According to ML-r2SCAN meta-GGA, Y2Bi4Te6S3 [R-3m] has a hole effective mass of 0.45 m_0.
According to ML-r2SCAN+rVV10, InIrS3 [R-3] (temperature: 300) has an isotopically pure average lattice thermal conductivity at 300 K (r2SCAN, BTE) of 7.8 W/(m K).
At the ML-r2SCAN+rVV10 with HSE06 band edges level, ML PdSe2 in contact with Pb(111) (remark: this method failed a lab check) shows a Schottky barrier Φn of 0.66 eV.
According to ML-r2SCAN with HSE06's shift, SiAlPOx glass (Si:Al:P = 64:21:15) (remark: a learned potential made the glass; this method failed a lab check) has a predicted optical gap E_opt from Tauc extrapolation of 7.23 eV.
At the ML-r2SCAN meta-GGA level, a (100)-oriented Ac8TiAs6S4 surface [P4/mmm] shows an E_vac − EF of 2.97 eV.
At the ML-r2SCAN+rVV10 level, SrY2O4(001) with a Zr2Si(001) overlayer (remark: this method failed a lab check) shows an interface separation energy of 1.84 J/m^2.
At the ML-r2SCAN meta-GGA level, MnAuPd3 [Cmcm] shows a predicted bandgap of 0.00 eV.
At the ML-r2SCAN meta-GGA level, Sn–As–Se glass (12 at.% Sn, 40 at.% As and 48 at.% Se) (remark: a learned potential made the glass) shows a static k value of 16.6.